These calculated values have been blurred a little, so none is exact

Task: estimate the approximate HSE06 result for As on Si's site next to a vacancy of O in α-quartz SiO2 in P3221 (remark: the host may rearrange around As_Si–v_O(+1)).
Answer: binding energy (positive if they attract) (As_Si(+1) + v_O(0) → As_Si–v_O(+1)) 2.46 eV

Task: estimate the approximate HSE06 result for Y incorporated on the Hf sublattice neighboring Y incorporated on the Zr sublattice in ZrHfO₄ in Pc, No. 7 (an ordered alloy).
Answer: binding energy (positive if they attract) (Y_Hf(0) + Y_Zr(0) → Y_Hf–Y_Zr(0)) 0.66 eV

Task: estimate the approximate HSE06 result for C on Al's site next to Y on Al's site in α-Al2O3 in R-3c (remark: the host may rearrange around C_Al–Y_Al(+3)).
Answer: binding energy (positive if they attract) (C_Al(+2) + Y_Al(+1) → C_Al–Y_Al(+3)) 0.53 eV

Q: What does approximate HSE06 give for C on O's site next to In on Hf's site in monoclinic HfO2 in P21/c (remark: the host may rearrange around C_O–In_Hf(+2))?
A: The binding energy (positive if they attract) (C_O(+3) + In_Hf(-1) → C_O–In_Hf(+2)) is 1.26 eV.

Q: What does approximate HSE06 give for Si incorporated on the Ga sublattice neighboring Zr incorporated on the Ga sublattice in monoclinic Ga₂O₃?
A: The binding energy (positive if they attract) (Si_Ga(+1) + Zr_Ga(+1) → Si_Ga–Zr_Ga(+2)) is -0.37 eV.

Q: What does approximate HSE06 give for As incorporated on the Si sublattice neighboring C on the Si site in 4H-SiC?
A: The binding energy (positive if they attract) (between neutral defects) is -0.06 eV.